Predictions of a model fitted to DFT for known or invented materials (not calculations)

Cr2IrPt (space group P-3m1) by ML-r2SCAN → shear modulus 122 GPa
NaTaxNb1−xO3 (x = 0.25)–YInO3 heterointerface, pseudomorphic on LaScO3(001) by an ML model of a dielectric-dependent hybrid + SOC (remark: this method failed a lab check) → electron barrier from the first layer into the second 1.57 eV